{"formula": "PbO(001)/Mo(110) interface", "xc": "ML-r2SCAN+rVV10 with HSE06 band edges", "ΦBn [eV]": 0.6}
{"formula": "ZnTiO3(10−14)/Rh(001) interface", "xc": "ML-r2SCAN+rVV10 with HSE06 band edges", "ΦBn [eV]": 1.8}
{"formula": "Cu3Au(111) on Al2O3(100) (β-gallia structure)", "xc": "ML-r2SCAN+rVV10 with HSE06 band edges", "ΦBn [eV]": 3.0}
{"formula": "Sn-terminated SrSnO3(010)/Ca(001) interface", "xc": "ML-r2SCAN+rVV10 with HSE06 band edges", "ΦBn [eV]": -0.2}
{"formula": "ThO2(110)/Zr(0001) interface", "xc": "ML-r2SCAN+rVV10 with HSE06 band edges", "ΦBn [eV]": 1.8}
{"formula": "baddeleyite-structured ZrO2(111)/Bi(0001) interface", "xc": "ML-r2SCAN+rVV10 with HSE06 band edges", "ΦBn [eV]": 1.4}
{"formula": "polar orthorhombic hafnia-structured ZrO2(210)/Os(0001) interface", "xc": "ML-r2SCAN+rVV10 with HSE06 band edges", "ΦBn [eV]": 2.4}
{"formula": "NiAl(110) on BaWO4(001) (scheelite structure)", "xc": "ML-r2SCAN+rVV10 with HSE06 band edges", "ΦBn [eV]": 1.8}
{"formula": "Pb(111) on SrO-ended SrTiO3(001) (cubic perovskite structure)", "xc": "ML-r2SCAN+rVV10 with HSE06 band edges", "ΦBn [eV]": 1.2}
{"formula": "YF3(111)/Nb(110) interface", "xc": "ML-r2SCAN+rVV10 with HSE06 band edges", "ΦBn [eV]": 3.4}
{"formula": "HfSiO4(101)/Pd(001) interface", "xc": "ML-r2SCAN+rVV10 with HSE06 band edges", "ΦBn [eV]": 4.3}
{"formula": "Li2CO3(001)/CuZn(110) interface", "xc": "ML-r2SCAN+rVV10 with HSE06 band edges", "ΦBn [eV]": 4.1}
{"formula": "Ta2O5(111)/Ni(001) interface", "xc": "ML-r2SCAN+rVV10 with HSE06 band edges", "ΦBn [eV]": 1.1}
{"formula": "PbO(001)/W(110) interface", "xc": "ML-r2SCAN+rVV10 with HSE06 band edges", "ΦBn [eV]": 0.6}
{"formula": "CaF2(110)/Pt(001) interface", "xc": "ML-r2SCAN+rVV10 with HSE06 band edges", "ΦBn [eV]": 5.4}
{"formula": "BeAl2O4(100)/Ir(001) interface", "xc": "ML-r2SCAN+rVV10 with HSE06 band edges", "ΦBn [eV]": 5.4}
{"formula": "LaAlO3(10−14)/Al(111) interface", "xc": "ML-r2SCAN+rVV10 with HSE06 band edges", "ΦBn [eV]": 1.0}
{"formula": "Ag(001) on BeO(10−10) (wurtzite structure)", "xc": "ML-r2SCAN+rVV10 with HSE06 band edges", "ΦBn [eV]": 5.1}
{"formula": "CaWO4(112)/Cr(110) interface", "xc": "ML-r2SCAN+rVV10 with HSE06 band edges", "ΦBn [eV]": 1.0}
{"formula": "SrMoO4(112)/Pt(001) interface", "xc": "ML-r2SCAN+rVV10 with HSE06 band edges", "ΦBn [eV]": 1.8}
{"formula": "ThO2(111)/Sb(0001) interface", "xc": "ML-r2SCAN+rVV10 with HSE06 band edges", "ΦBn [eV]": 3.4}
{"formula": "Co(0001) on Na2O(110) (antifluorite structure)", "xc": "ML-r2SCAN+rVV10 with HSE06 band edges", "ΦBn [eV]": 0.6}
{"formula": "Ca-terminated CaTiO3(010)/Ni(111) interface", "xc": "ML-r2SCAN+rVV10 with HSE06 band edges", "ΦBn [eV]": 1.1}
{"formula": "Li(110) on CaWO4(001) (scheelite structure)", "xc": "ML-r2SCAN+rVV10 with HSE06 band edges", "ΦBn [eV]": 0.6}